Machine-learning estimates, not calculations

According to ML-r2SCAN+rVV10, MnPd (101) [P4/mmm]/Au (100) [Fm-3m] has an interfacial work of separation of 2.86 J/m2. According to ML-r2SCAN+rVV10, ZrNi3 (10-10) [P63/mmc]/CeO2 (111) [Fm-3m] (remark: this method failed a lab check: work of separation) has an interfacial work of separation of 2.16 J/m2.